Estimates, from a fitted model

For Ga2SiO5, the room-temperature ML-estimated coefficient of linear thermal expansion is 3.8 ppm/K.
For Er0.7Nd0.3 (P63/mmc), the room-temperature ML-estimated coefficient of linear thermal expansion is 9.8 ppm/K.
For Fe2S0.0364N0.8736, the room-temperature ML-estimated coefficient of linear thermal expansion is 17.8 ppm/K.